Estimates for ideal, clean interfaces

* P42/mnm TaO2(100) on I-42d AgInSe2(101): ML-estimated r²SCAN+rVV10 (remark: this method failed a lab check: work of separation) work of separation 0.7 J/m^2
* Se(10-10) with a Co2MnGa(110) overlayer: ML-estimated r²SCAN+rVV10 (remark: this method failed a lab check: work of separation) work of separation 2 J/m^2